{"compound": "Ga3Zr5", "space_group": "C2/m, No. 12", "system": "(001) surface", "method": "ML-r²SCAN", "workfunction [eV]": 3.61}
{"compound": "SnRuTi", "space_group": "Pnma, No. 62", "system": "(201) surface", "method": "ML-r²SCAN", "workfunction [eV]": 4.19}